Estimates for ideal, clean interfaces

Q: What does ML-predicted r²SCAN+rVV10 give for rhombohedral perovskite LaCuO3(11-20)/CrB-type TaB(010)?
A: The work of separation W_sep is 5.89 J/m^2.

Task: estimate the ML-predicted r²SCAN+rVV10 result for the Mo(110)/orthorhombic perovskite-type LaInO3(100) interface (remark: this method failed a lab check: a work of adhesion's change between two substrates).
Answer: work of separation W_sep 2.53 J/m^2

Task: estimate the ML-predicted r²SCAN+rVV10 result for orthorhombic BaPdS2(110)/cubic Ag2MoO4(111).
Answer: work of separation W_sep 0.95 J/m^2

Q: What does ML-predicted r²SCAN+rVV10 give for cubic AlP(110)/cubic Li2AgSb(110)?
A: The work of separation W_sep is 0.8 J/m^2.

Task: estimate the ML-predicted r²SCAN+rVV10 result for orthorhombic LaGaO3(001)/tetragonal WO3(001).
Answer: work of separation W_sep 1.1 J/m^2

Task: estimate the ML-predicted r²SCAN+rVV10 result for monoclinic LuNbO4(010)/hexagonal InN(10-10).
Answer: work of separation W_sep 0.79 J/m^2

Task: estimate the ML-predicted r²SCAN+rVV10 result for rhombohedral Ni3Se2(01-12)/B1 ErAs(100).
Answer: work of separation W_sep 0.88 J/m^2

Task: estimate the ML-predicted r²SCAN+rVV10 result for Fm-3m Pt(111) on R-3m KLaTe2(10-14) (remark: this method failed a lab check: work of separation).
Answer: work of separation W_sep 1.63 J/m^2

Task: estimate the ML-predicted r²SCAN+rVV10 result for orthorhombic InS(010)/hexagonal BeO(10-10).
Answer: work of separation W_sep 0.9 J/m^2

Q: What does ML-predicted r²SCAN+rVV10 give for cubic La(100)/tetragonal ZnGeP2(100) (remark: this method failed a lab check: work of separation)?
A: The work of separation W_sep is 3.26 J/m^2.

Q: What does ML-predicted r²SCAN+rVV10 give for C2/m Ni3Sn4(100) on I4/mcm Hf2Ge(101)?
A: The work of separation W_sep is 3.27 J/m^2.

Q: What does ML-predicted r²SCAN+rVV10 give for α-Ti3SiC2(0001)/cubic ZnSe(110) (remark: this method failed a lab check: work of separation)?
A: The work of separation W_sep is 2.71 J/m^2.

Task: estimate the ML-predicted r²SCAN+rVV10 result for cubic Ca(110)/tetragonal CuGaS2(101) (remark: this method failed a lab check: work of separation).
Answer: work of separation W_sep 2.23 J/m^2

Q: What does ML-predicted r²SCAN+rVV10 give for tetragonal YSi2(101)/cubic Si(100) (remark: this method failed a lab check: work of separation)?
A: The work of separation W_sep is 1.98 J/m^2.

Q: What does ML-predicted r²SCAN+rVV10 give for orthorhombic P(010)/cubic Si(110)?
A: The work of separation W_sep is 0.85 J/m^2.

Task: estimate the ML-predicted r²SCAN+rVV10 result for Rh(111) on BeO(10−10) (wurtzite structure) (remark: this method failed a lab check: a work of adhesion's change between two substrates).
Answer: work of separation W_sep 0.95 J/m^2

Task: estimate the ML-predicted r²SCAN+rVV10 result for I-42m Ag2BaGeS4(110) on Pnma SnSe(100).
Answer: work of separation W_sep 0.67 J/m^2

Task: estimate the ML-predicted r²SCAN+rVV10 result for hexagonal Mg(0001)/monoclinic Pd5B2(100).
Answer: work of separation W_sep 2.9 J/m^2

Task: estimate the ML-predicted r²SCAN+rVV10 result for L12 NbRh3(111)/B2 PrHg(111).
Answer: work of separation W_sep 3.18 J/m^2

Task: estimate the ML-predicted r²SCAN+rVV10 result for the Nb(110)/V-terminated cubic perovskite-type SrVO3(001) interface (remark: this method has passed no lab check, and failed one on pairs that react).
Answer: work of separation W_sep 3.48 J/m^2

Q: What does ML-predicted r²SCAN+rVV10 give for Fm-3m Rh(110) on R-3m RbDyO2(0001) (remark: this method failed a lab check: work of separation)?
A: The work of separation W_sep is 0.56 J/m^2.

Task: estimate the ML-predicted r²SCAN+rVV10 result for body-centered cubic W(110)/hexagonal Pt2B(10-10).
Answer: work of separation W_sep 4.63 J/m^2

Q: What does ML-predicted r²SCAN+rVV10 give for Mn5Si3-type Ti5Si3(0001)/trigonal PtS2(0001) (remark: this method failed a lab check: work of separation)?
A: The work of separation W_sep is 2.61 J/m^2.

Q: What does ML-predicted r²SCAN+rVV10 give for Cmcm CaAg(010) on P63/mcm Nb5N6(0001)?
A: The work of separation W_sep is 2.15 J/m^2.